Estimated by a model fitted to DFT

Calculations on a F_O substitution next to Sc substituting for Si in orthorhombic Si2N2O with surrogate HSE06 yield a neutral complex dissociation energy of 5.44 eV.
With ML-predicted HSE06, we obtain for a nearest-neighbor pair of Se in place of one O atom and an In_Ga substitution in beta-Ga2O3 (C2/m) a charge-conserving binding energy for In_Ga(0) + Se_O(+2) → In_Ga–Se_O(+2) of -0.08 eV.
Calculations on Au in interstitial configuration in the +3 charge state in YF3 (Pnma) (orthorhombic) with surrogate r2SCAN yield a migration energy of 1.98 eV.
Calculations on the Re_W-Ni_i pair in 2H-WSe2 (P63/mmc) with estimated HSE06 yield a binding energy of the pair in charge state +1 of -0.02 eV.
With surrogate HSE06, we obtain for Be on Ce's site next to Sr on Ce's site in fluorite CeO2 a binding energy for all-neutral constituents of 1.47 eV.
With surrogate HSE06, we obtain for a C atom occupying a Si site next to Re substituting for Si in α-quartz SiO2 a binding energy with the Fermi level at the valence band's top of -0.29 eV.
Calculations on magnesium replacing a boron atom beside carbon at a boron site in cubic BN with surrogate HSE06 yield a fixed-charge binding energy for C_B(+1) + Mg_B(-1) → C_B–Mg_B(0) of 1.15 eV.
Calculations on vanadium in an interstitial position next to O in an interstitial position in zincblende gallium monoarsenide (F-43m, #216) with surrogate hybrid DFT (HSE06) (remark: shallow levels aren't counted) yield a transition level ε(+2/+1) measured down from the CBM of 1.01 eV.
With ML-estimated HSE06, we obtain for a Ni_i interstitial beside F on the O site in monoclinic HfO2 a binding energy at E_F = the conduction band's bottom of 0.94 eV.
With ML-predicted HSE06, we obtain for the nearest-neighbour pair of substitutional Sb on the Si site and one Fe atom in an interstitial position in silicon an equilibrium binding energy at the valence band's top of -0.4 eV.
With surrogate HSE06, we obtain for the Si_Al substitutional defect paired with W occupying one Al site at nearest-neighbour distance in wurtzite AlN a binding energy (positive if they attract) (Si_Al(+1) + W_Al(0) → Si_Al–W_Al(+1)) of 0.17 eV.
Calculations on Zn on the Cu sublattice and one Co atom in an interstitial position side by side in Cu2O (Pn-3m) with ML-HSE06 (remark: shallow levels aren't counted) yield a charge transition level (+1/0) below the conduction band minimum of 0.8 eV.
Calculations on the Ba_C-O_i pair in 4H-SiC with ML-HSE06 (remark: shallow levels aren't counted) yield a +1/0 level, VBM-referenced of 1.19 eV.
Calculations on Cu on the Hf site next to the Si vacancy in hafnon (HfSiO4) with ML-predicted HSE06 yield an equilibrium binding energy at the conduction band's bottom of -2.33 eV.
Calculations on Sb substituting for Ga beside a Cd_Ga substitution in wurtzite GaN with surrogate HSE06 yield a binding energy for E_F pinned at mid-gap of 0.92 eV.
With estimated HSE06, we obtain for a nitrogen atom occupying an oxygen site beside a copper atom occupying an aluminum site in alpha-Al2O3 (remark: shallow levels aren't counted) a ε(+1/0) measured down from the conduction band edge of 6.14 eV.
Calculations on Al substituting for Mo paired with a Mn_Mo substitution in bulk 2H-MoS2 with ML-estimated HSE06 (remark: shallow levels aren't counted) yield a 0/-1 level, VBM-referenced of 0.2 eV.
Calculations on interstitial vanadium diffusion in LiTaO3 (R3c, No. 161) (rhombohedral, q=+5) with ML-estimated r2SCAN meta-GGA yield a migration barrier of 3.16 eV.
With ML-estimated HSE06, we obtain for substitutional Mo on the Ge site and the P_Ge substitutional defect side by side in germanium a binding energy for all-neutral constituents of 0.44 eV.
Calculations on the complex formed by a vanadium atom occupying a Ge lattice site and a Li atom occupying a Ge lattice site in zinc-blende SiGe (F-43m, cubic) (an ordered alloy) with ML-estimated HSE06 yield a binding energy (energy cost of separating the pair) for (Li_Ge-vanadium_Ge) (q = 0) formed from Li_Ge (q = -1) + vanadium_Ge (q = +1) of 0.65 eV.
With ML-predicted HSE06, we obtain for Mo on Zn's site next to Re on Zn's site in zinc-blende ZnS a binding energy associated with Mo_Zn(0) + Re_Zn(-1) → Mo_Zn–Re_Zn(-1) of 0.53 eV.
Calculations on F on the C site next to a C_i interstitial in C (Fd-3m) with ML-estimated HSE06 yield a fixed-charge binding energy (q = +2) of 5.36 eV.
Calculations on the nearest-neighbour pair of the P_Zr substitutional defect and substitutional Zn on the Zr site in monoclinic ZrO2 with surrogate HSE06 yield an energy gain upon P_Zr(-1) + Zn_Zr(-2) → P_Zr–Zn_Zr(-3) of 0.21 eV.
Calculations on the Ga_Y-H_i complex in cubic Y2O3 (Ia-3) with ML-HSE06 (remark: shallow levels aren't counted) yield a transition level above valence band (-1/-3) of 5.39 eV.
Calculations on Sc on the Ti sublattice with the P-on-Sr substitution as its nearest neighbour in antiferrodistortive SrTiO3 with estimated HSE06 (remark: shallow levels aren't counted) yield a transition level below conduction band (+2/0) of 1.44 eV.
Calculations on the P_W-C_i pair in 2H-WS2 (P63/mmc) with ML-HSE06 (remark: shallow levels aren't counted) yield a depth of the +1/0 level below the CBM of 0.37 eV.
With estimated HSE06, we obtain for a Nb atom occupying a La site next to Sc on the La site in hexagonal La2O3 a complex binding energy for total charge -2 of 0.27 eV.
Calculations on a complex of Se on the O site and Si in place of one Sn atom in tetragonal rutile SnO2 with surrogate HSE06 (remark: shallow levels aren't counted) yield a thermodynamic +4/+2 level above the valence band of 0.77 eV.
Calculations on a La_Hf substitution next to lutetium on the hafnium site in Hf0.5Zr0.5O2 in hafnia's polar orthorhombic form, with Hf and Zr in alternate (001) planes with ML-predicted HSE06 (remark: shallow levels aren't counted) yield a transition level above valence band (+2/+1) of 0.44 eV.
With ML-r2SCAN, we obtain for Ca on interstitial sites [+2] in zinc-blende GaSb a migration enthalpy of 1.3 eV.
Calculations on P on the W site paired with a W vacancy in bcc W with ML-r2SCAN yield a diffusion barrier of 1.95 eV.
With surrogate HSE06, we obtain for the F_O-K_i complex in rock-salt MgO an energy gain upon F_O(+1) + K_i(+1) → F_O–K_i(+2) of -0.42 eV.